Surrogate-model predictions

surrogate r2SCAN+rVV10 run on rhombohedral RbDyS2(10-11)/rhombohedral NaHoS2(10-14) interface finished: W_sep = 0.4 J/m²
surrogate r2SCAN+rVV10 run on hexagonal Ho(10-10)/monoclinic LuNbO4(010) interface (remark: this method failed a lab check: work of separation) finished: W_sep = 1.63 J/m²
surrogate r2SCAN+rVV10 run on fcc Ag(111)/chalcopyrite AgGaTe2(110) interface (remark: this method failed a lab check: work of separation) finished: W_sep = 1.01 J/m²
surrogate r2SCAN+rVV10 run on hexagonal Hf(10-11)/antiperovskite Ti3AlN(100) interface finished: W_sep = 3.63 J/m²
surrogate r2SCAN+rVV10 run on Fm-3m DyH2(111) on R-3c AlF3(0001) (remark: this method failed a lab check: work of separation) finished: W_sep = 1.12 J/m²
surrogate r2SCAN+rVV10 run on cubic LaMg2(111)/cubic RuAl(100) interface finished: W_sep = 4.17 J/m²
surrogate r2SCAN+rVV10 run on cubic NdB6(111)/hcp Tl(0001) interface finished: W_sep = 0.85 J/m²
surrogate r2SCAN+rVV10 run on trigonal Co2AlSi2(11-20)/cubic YN(100) interface (remark: this method failed a lab check: work of separation) finished: W_sep = 1.4 J/m²
surrogate r2SCAN+rVV10 run on monoclinic Nb2Se3(10-1)/tetragonal NbP(001) interface finished: W_sep = 2.58 J/m²
surrogate r2SCAN+rVV10 run on Cr(110)/C49-structured HfSi2(101) interface (remark: this method has passed no lab check, and failed one on pairs that react) finished: W_sep = 3.61 J/m²
surrogate r2SCAN+rVV10 run on orthorhombic Sc2Te3(001)/tetragonal SnF4(001) interface finished: W_sep = 0.47 J/m²
surrogate r2SCAN+rVV10 run on Pnma MoO3(100) on Cmcm BaPdS2(110) finished: W_sep = 0.58 J/m²